Machine-learning estimates, not calculations

- Fe (110)/FeSi (110) stack: surrogate r2SCAN+rVV10 (remark: this method failed a lab check: work of separation) ideal work of separation 3.92 J/m2
- NiMnSb (100)/MgAg (100) stack: surrogate r2SCAN+rVV10 ideal work of separation 2.37 J/m2
- CuZn (110) deposited on TiB (101): surrogate r2SCAN+rVV10 (remark: this method has passed no lab check, and failed one on pairs that react) ideal work of separation 3.02 J/m2
- K (100)/Ta2Te3 (20-1) stack: surrogate r2SCAN+rVV10 ideal work of separation 0.8 J/m2
- MgCu2 (111)/Bi2Te3 (0001) stack: surrogate r2SCAN+rVV10 (remark: this method failed a lab check: work of separation) ideal work of separation 1.07 J/m2
- RuAs2 (010)/GaAs (111)A stack: surrogate r2SCAN+rVV10 ideal work of separation 1.29 J/m2
- Ti5Al2C3 (0001)/SrAl4O7 (100) stack: surrogate r2SCAN+rVV10 (remark: this method failed a lab check: work of separation) ideal work of separation 2.13 J/m2
- Sc3InN (110)/BiAlO3 (11-20) stack: surrogate r2SCAN+rVV10 (remark: this method failed a lab check: work of separation) ideal work of separation 3.01 J/m2
- P213 PtAl(100) on P63/mmc AuSn(10-11): surrogate r2SCAN+rVV10 ideal work of separation 1.86 J/m2
- Cu (100)/SnTe (100) stack: surrogate r2SCAN+rVV10 (remark: this method failed a lab check: work of separation) ideal work of separation 1.55 J/m2
- HfTe3 (001)/Os (0001) stack: surrogate r2SCAN+rVV10 ideal work of separation 1.76 J/m2
- Mo2C (111)/GdTaO4 (11-1) stack: surrogate r2SCAN+rVV10 (remark: this method failed a lab check: work of separation) ideal work of separation 1.94 J/m2
- Cd (0001) deposited on Ta-terminated Ta2AlC (0001): surrogate r2SCAN+rVV10 (remark: this method has passed no lab check, and failed one on pairs that react) ideal work of separation 3.09 J/m2
- NiSi (001)/Bi4Se3 (0001) stack: surrogate r2SCAN+rVV10 ideal work of separation 0.87 J/m2
- TbZn (110)/cubic CdS (110) stack: surrogate r2SCAN+rVV10 (remark: this method failed a lab check: work of separation) ideal work of separation 1.84 J/m2
- FePt (100)/ZrAl3 (001) stack: surrogate r2SCAN+rVV10 ideal work of separation 4.16 J/m2